Surrogate-model predictions

crystal  space group  system  theory  result
β-gallium oxide  C2/m, No. 12  Li(i)-Cl(i) associate  ML-DFT-HSE06  Eb (isolated defects minus complex) for Fermi level at the host's own trapped hole's level -0.08 eV
wurtzite AlN  P63mc  vacancy of N next to interstitial Cl  ML-estimated DFT-HSE06  Eb (isolated defects minus complex) for (V(N)–Cl(i))[-1] formed from V(N)[0] + Cl(i)[-1] 1.81 eV
4H-silicon carbide  -  Li(Si)-B(C) associate  estimated DFT-HSE06  Eb (isolated defects minus complex) for (B(C)–Li(Si))[-3] formed from B(C)[-1] + Li(Si)[-2] -0.36 eV
anatase (titanium dioxide)  -  Fe(i)-As(O) associate  ML-estimated DFT-HSE06  Eb (isolated defects minus complex) for Fermi level at the host's own trapped hole's level -3.33 eV
alpha-alumina  R-3c, No. 167  Mn(i)-Si(Al) associate  ML-DFT-HSE06  Eb (isolated defects minus complex) for neutral defects 2.04 eV
2H-molybdenum disulfide  P6_3/mmc, No. 194  Fe(i)-Ba(Mo) associate  ML-predicted DFT-HSE06  Eb (isolated defects minus complex) for (Ba(Mo)–Fe(i))[+1] formed from Ba(Mo)[0] + Fe(i)[+1] 1.19 eV
hexagonal boron nitride  -  F(i)-N(B) associate  ML-estimated DFT-HSE06  Eb (isolated defects minus complex) for (N(B)–F(i))[+1] formed from N(B)[+1] + F(i)[0] 4.09 eV
CuAu-I ordered In0.5Ga0.5As  -  C(i)-Te(As) associate, chemically ordered alloy  surrogate DFT-HSE06  Eb (isolated defects minus complex) for (Te(As)–C(i))[+1] formed from Te(As)[+1] + C(i)[0] 0.21 eV